Surrogate-model predictions

formula  space group  system  method  remark  result
C  Fd-3m  nearest-neighbour pair of Au occupying one C site and N at an interstitial site  ML-predicted HSE06  shallow levels aren't counted  transition level above valence band (+1/0) 0.85 eV
α-quartz SiO2  -  Be_Si-H_i complex  ML-estimated HSE06  shallow levels aren't counted  +1/0 thermodynamic level (from VBM) 0.83 eV
bixbyite In2O3  -  Ga on In's site next to Li on In's site  ML-HSE06  shallow levels aren't counted  position of the +1/0 level above the VBM 0.72 eV
monoclinic ZrO2  -  single Te atom replacing O directly beside a single Ni interstitial  ML-predicted HSE06  shallow levels aren't counted  location of ε(+2/+1) above the valence band edge 2.34 eV
beta-Ga2O3  C2/m  S-on-O substitution paired with Ta at a site normally held by Ga at nearest-neighbour distance  ML-estimated HSE06  shallow levels aren't counted  thermodynamic charge transition level (+4/+2) from the valence band 1.1 eV
β-SiC  -  single Se atom replacing Si next to a single Se atom replacing C  ML-predicted HSE06  shallow levels aren't counted  +4/+3 ionization level above the VBM 0.58 eV
h-BN  -  C_B-Hf_B pair  ML-estimated HSE06  shallow levels aren't counted  ε(-1/-2) above the valence band maximum 5.24 eV
rutile SnO2  P42/mnm  Mg on Sn's site next to interstitial vanadium (V, which isn't a vacancy)  surrogate DFT-HSE06  shallow levels aren't counted  transition level above valence band (+2/+1) 0.23 eV
monoclinic HfO2  -  first-neighbour pair formed by the Cu interstitial and the Li_i defect  ML-estimated HSE06  shallow levels aren't counted  thermodynamic charge transition level (+3/+2) from the valence band 2.11 eV
HfZrO4  Pc  extra, interstitial carbon atom beside boron at a zirconium site, an ordered alloy  ML-estimated HSE06  shallow levels aren't counted  thermodynamic charge transition level (+4/+3) from the valence band 0.17 eV
SiGe, ordered as zinc blende (the real alloy is random)  -  Au in place of one Si atom paired with C at a Si site  ML-HSE06  shallow levels aren't counted  position of the 0/-1 level above the VBM 0.36 eV
rutile GeO2  -  Sn replacing a Ge atom beside B in place of one Ge atom  ML-estimated HSE06  shallow levels aren't counted  transition level above valence band (+1/0) 0.17 eV